Wherever a method is named below, the value is a machine-learned estimate of what it would give, not a calculation or measurement. Some random noise has been added.

For the interface between Ni(111) and N-ended ε-Fe2N-type Ta2N(-12-11) containing an amount of F equivalent to 0.21 ML (remark: this method has passed no lab check, and failed one on pairs that react), ML-predicted r2SCAN+rVV10 gives the relaxed work of adhesion as about 1.81 J/m².
In this work, the separation energy per unit area (after relaxation, impurity kept on the side that minimizes the energy) for Hf(0001) on FeSi-type CoSi(001) with 10.4 atoms of B per square nanometre between them (remark: this method has passed no lab check, and failed one on pairs that react) at the ML-predicted r2SCAN+rVV10 level is 3.88 J/m2.
Density functional theory with ML-predicted r2SCAN+rVV10 puts the work of separation (relaxed separated slabs minus the joined interface, per unit area, with the impurity on its preferred side) for the TiAl(101)/HfO2(111) (baddeleyite structure) interface after the addition of S at a coverage of 0.50 ML (remark: this method failed a lab check: a work of adhesion's change between two substrates) at 0.5 J/m².
ML-predicted r2SCAN+rVV10 film-substrate work of separation (including relaxation, with the impurity remaining on the surface where it is more stable) for Nb(110) on Ti-ended Mn5Si3-type Ti5Si3(0001) with an amount of O equivalent to 2/3 ML between them (remark: this method has passed no lab check, and failed one on pairs that react): 2.4 J/m2.
The ML-predicted r2SCAN result for the relaxed separation work of the Ni(111)/N-ended ε-Fe2N-type Ta2N(-12-11) junction incorporating Cl at 12.7 atoms per nm² (remark: not checked against measurements) is 1.23 J/m².
With the ML-predicted r2SCAN functional, the interfacial work of separation for the Zn(0001)/TiO2(110) (rutile structure) boundary decorated with 9.1e14 atoms/cm² of N (remark: not checked against measurements) works out to about 0.1 J/m².
We consider the TiN(001)/β-YF3-type YF3(010) boundary decorated with H at a dose of 1.4e15 cm^-2 (remark: not checked against measurements), for which the ML-predicted r2SCAN relaxed film-substrate work of separation is 0.10 J/m².
